Values estimated by a neural network for known or invented materials (not first-principles results).

According to ML-r²SCAN, Nd6ThSe8 (Fm-3m) has a shear modulus G of 36.0 GPa. According to ML-r2SCAN+rVV10, Li3Pd2 (R-3m) has a shear modulus G of 24.4 GPa. At the ML-r²SCAN level, ZrPdCu4 (F-43m) shows a shear modulus G of 70 GPa. According to ML-r2SCAN+rVV10, Ac2NbFe2AuSe (P-4) has a shear modulus G of 29.4 GPa. At the ML-r²SCAN level, Ca2MgIn9 (P4/nmm) shows a shear modulus G of 14.4 GPa. According to ML-r2SCAN+rVV10, KPb4O4Cl (P4/n) has a shear modulus G of 12.7 GPa. According to ML-r²SCAN, Ti15Ni17 (Fm-3m) has a shear modulus G of 52 GPa. According to ML-r²SCAN, BaSrZn2Al2 (P-3m1) has a shear modulus G of 23.8 GPa. At the ML-r²SCAN level, Laves phase Mg2Ir3Si shows a shear modulus G of 73 GPa. According to ML-r2SCAN+rVV10, Ti2TeI2 (Ibam) has a shear modulus G of 12.6 GPa. According to ML-r2SCAN+U, CoZr2O5 (Cmcm) has a shear modulus G of 55 GPa. According to ML-r²SCAN, Ta5Cr4Si4 (I4/m) has a shear modulus G of 125 GPa. According to ML-r2SCAN+rVV10, SbTe2 (C2/m) has a shear modulus G of 12.5 GPa. According to ML-r²SCAN, TaCo6Ag2Rh3 (P31m) has a shear modulus G of 63 GPa. According to ML-r²SCAN, RbNaS2O7 (P-1) has a shear modulus G of 11.6 GPa. According to ML-r²SCAN, Cu2PdGa (Pmmn) has a shear modulus G of 40.6 GPa. At the ML-r2SCAN+U level, FeVO(PO4) (C2/c) shows a shear modulus G of 67 GPa. According to ML-r²SCAN, BaCa3Rh (Pm-3m) has a shear modulus G of 13.0 GPa. At the ML-r2SCAN+D4 level, BaSr2Ga8Ge2 (Cmcm) shows a shear modulus G of 33.5 GPa. At the ML-r2SCAN+rVV10 level, SrLa4Ag (Pmma) shows a shear modulus G of 13.7 GPa. At the ML-r2SCAN+rVV10 level, Ba2Ra3Zn5Se5O5 (P1) shows a shear modulus G of 28.2 GPa. According to ML-r²SCAN, SrMnIrP2 (I4/mmm) has a shear modulus G of 40.7 GPa. At the ML-r²SCAN level, GeHfTiRu3 (P3m1) shows a shear modulus G of 121 GPa. According to ML-r²SCAN, Y6Rh5Pd (Cmmm) has a shear modulus G of 33.0 GPa.